Approximate values: calculated results with some random noise added.

The approximate HSE06+SOC functional places the hole barrier from the first layer into the second for the In$_{0.625}$Al$_{0.25}$Ga$_{0.125}$As/In$_{0.125}$Ga$_{0.875}$As$_{0.5}$Sb$_{0.5}$ heterojunction, strained to InP (001) at -0.50 eV.
For a system consisting of migration of the $\mathrm{Si_{Zr}}$–$\mathrm{V_{Zr}}$ pair in monoclinic ZrO$_{2}$ (q=-4), the approximate HSE06 migration barrier (within the (0 1 -1) plane) is about 5.02 eV.
[approximate HSE06] The transition level below conduction band (-1/-3) for a vacancy on the oxygen sublattice next to a phosphorus-on-silicon substitution in hafnon (HfSiO$_{4}$) is 1.00 eV.
Checked the approximate r2SCAN lowest energy found relative to the nearest pair (charge 0, 3.64 Å apart) for a sodium-on-magnesium substitution next to a fluorine-on-oxygen substitution in MgO and got 0.53 eV.
Approximate r2SCAN with HSE06 band edges hole barrier for a ZrMo$_{2}$/Ge(111) Schottky junction (remark: this method failed its lab check): -0.19 eV.
The hole barrier from the first layer into the second for the β-Al$_{1.25}$In$_{0.25}$Ga$_{0.5}$O$_{3}$/β-(Al$_{0.25}$Ga$_{0.75}$)$_{2}$O$_{3}$ heterojunction, strained to β-Ga$_{2}$O$_{3}$ (001) (remark: this method failed a lab check: barrier for holes), according to approximate dielectric-dependent hybrid+SOC, is -0.2 eV.
The short answer is that the approximate r2SCAN with HSE06 band edges hole barrier for a TiGa$_{3}$/AlN(000$\bar{1}$) Schottky junction (remark: this method failed its lab check) is 3.4 eV.
[approximate HSE06] The metastable transition level below conduction band (+3/+2) for a carbon-on-phosphorus substitution next to a beryllium-on-indium substitution in InP (remark: Be_In–C_P(+3) has rearranged away from the named sites) is 1.03 eV.
Density functional theory with approximate r2SCAN+rVV10 with HSE06 band edges puts the valence offset (film less substrate) for Pca21 HfO2(100) on R-3c Fe2O3(10-11) at -0.8 eV.
